Calculated results with some random noise added

quartz (silicon(IV) oxide) [P3$_{2}$21], germanium-vacancy pair (Ge$_{\mathrm{Si}}$–V$_{\mathrm{Si}}$)
functional: approximate hybrid DFT (HSE06)
remark: a lower state of Ge_Si–v_Si(+1) may be missing; Ge_Si–v_Si can rearrange into a lower defect
binding energy (positive if they attract) (Ge_Si(0) + v_Si(0) + h⁺ → Ge_Si–v_Si(+1)): 1.36 eV